Estimated by a model fitted to DFT

Task: estimate the surrogate r2SCAN result for Te migration by the vacancy mechanism in YF3 (Pnma) (orthorhombic, on F's site, paired with a vacancy of F, charge 0).
Answer: hopping barrier for long-range diffusion 1.72 eV

Q: What does ML-HSE06 give for the V_As-Cu_i pair in CuAu-I ordered InGaAs2 (P-4m2) (an ordered alloy)?
A: The pair binding energy at total charge 0 is 0.5 eV.

Q: What does ML-estimated HSE06 give for one Na atom in place of a host Si atom and substitutional Te on the N site side by side in β-Si3N4 (P63/m) (remark: shallow levels aren't counted)?
A: The +3/+1 thermodynamic level below the CBM is 5.07 eV.

Task: estimate the estimated HSE06 result for Li on Al's site next to interstitial C in α-Al2O3.
Answer: binding energy associated with Li_Al(-2) + C_i(+4) → Li_Al–C_i(+2) 4.51 eV

Task: estimate the ML-predicted HSE06 result for the In_Hf-Na_Hf complex in ferroelectric orthorhombic HfO2.
Answer: pair binding energy for a Fermi level at mid-gap -0.39 eV

Task: estimate the ML-estimated HSE06 result for the V_B defect as a nearest neighbour of the P-on-As substitution in zinc-blende BAs (remark: shallow levels aren't counted).
Answer: (-1/-2) level measured from the valence band maximum 1.2 eV

Task: estimate the ML-estimated HSE06 result for the Fe_Ga substitutional defect and a single Si atom replacing Ga side by side in β-Ga2O3 (C2/m) (remark: shallow levels aren't counted).
Answer: transition level below conduction band (+2/+1) 3.79 eV

Q: What does estimated HSE06 give for a Ge atom occupying a Ga site paired with Y substituting for Ga in wurtzite GaN (P63mc)?
A: The complex binding energy, Ge_Ga(+1) + Y_Ga(0) → Ge_Ga–Y_Ga(+1) is 0.06 eV.

Q: What does estimated HSE06 give for a complex of a Hf atom occupying a Mg site and K in place of one Mg atom in rock-salt MgO?
A: The binding energy (positive if they attract) (between neutral defects) is 5.57 eV.

Task: estimate the ML-HSE06 result for the interstitial As atom with charge +1 in diamond.
Answer: migration enthalpy 4.52 eV

Q: What does ML-HSE06 give for one Mg atom in place of a host Sc atom paired with W occupying one Sc site at nearest-neighbour distance in bixbyite Sc2O3?
A: The association energy for Mg_Sc(-1) + W_Sc(+2) → Mg_Sc–W_Sc(+1) is 0.66 eV.

Q: What does ML-estimated HSE06 give for a nearest-neighbor pair of a Li interstitial and substitutional Ta on the Zr sublattice in monoclinic ZrO2 (remark: shallow levels aren't counted)?
A: The energy of the +2/+1 transition below the conduction band bottom is 0.88 eV.

Task: estimate the ML-estimated r2SCAN result for mobile interstitial W carrying total charge +6 in litharge-type SnO.
Answer: migration barrier 1.59 eV

Q: What does ML-DFT-HSE06 give for a complex of sulfur on the oxygen site and vanadium at an interstitial site in C-type yttria?
A: The binding energy (positive if they attract) (S_O(+4) + vanadium_i(+3) → S_O–vanadium_i(+7)) is -2.49 eV.

Q: What does ML-estimated HSE06 give for a complex of substitutional Li on the W site and C substituting for W at nearest-neighbour separation in bulk 2H-WSe2 (remark: shallow levels aren't counted)?
A: The -1/-2 level relative to the VBM is 0.85 eV.

Q: What does ML-predicted r2SCAN give for P_i^+5 in 3C-SiC?
A: The long-range migration barrier is 3.76 eV.

Task: estimate the surrogate HSE06 result for Be at a site normally held by Zn adjacent to the Ta_Zn substitutional defect in wurtzite ZnO.
Answer: binding energy (attraction positive) for Be_Zn(0) + Ta_Zn(+3) → Be_Zn–Ta_Zn(+3) 0.2 eV

Q: What does estimated HSE06 give for the first-neighbour pair formed by Sn at a site normally held by Al and Re occupying one Al site in wurtzite AlN (P63mc) (remark: shallow levels aren't counted)?
A: The +2/+1 level, VBM-referenced is 2.76 eV.

Q: What does surrogate HSE06 give for Ag_i with charge 0 in SiGe (F-43m) (ordered zinc-blende)?
A: The migration energy is 0.51 eV.

Task: estimate the ML-r2SCAN result for vacancy-mediated Te_O (V_O partner) in charge state -2 in SiO2 (α-quartz).
Answer: rate-limiting migration barrier 4.91 eV

Q: What does estimated HSE06 give for Ti on Al's site next to interstitial Fe in rhombohedral LaAlO3?
A: The pair binding energy (Ti_Al(0) + Fe_i(0) + e⁻ → Ti_Al–Fe_i(-1)) is 0.37 eV.

Q: What does surrogate r2SCAN give for Al_In–V_In pair with charge -3 in InP (zinc-blende)?
A: The migration barrier is 2.26 eV.

Task: estimate the surrogate HSE06 result for a complex of an interstitial Li atom and one Ca atom in place of a host Ga atom at nearest-neighbour separation in zinc-blende GaP.
Answer: binding energy associated with Ca_Ga(-1) + Li_i(+1) → Ca_Ga–Li_i(0) 0.53 eV

Q: What does ML-estimated r2SCAN give for Pd_i, q = +1 in Si (diamond-cubic)?
A: The migration enthalpy is 0.25 eV.